crystal	symmetry	theory	remark	result
P-3m1 Ta2C(0001) on P63/mmc WS2(0001)	-	ML-r2SCAN+rVV10 with HSE06 band edges	this method failed a lab check	n-type SBH 0.69 eV
monoclinic In<sub>2</sub>Li<sub>2</sub>Te<sub>3</sub>S	C2	ML-r2SCAN and r2SCAN+rVV10	-	low-frequency dielectric constant 9.1
BiSc2NbO8	P-1	ML-hybrid DFT (HSE06)	-	predicted band gap E<sub>g</sub> 2.60 eV
(0001) rhombohedral Pd<sub>2</sub>Ni<sub>18</sub>Cu<sub>3</sub>Co<sub>6</sub> surface	R3m	ML-DFT (r2SCAN)	-	workfunction 4.86 eV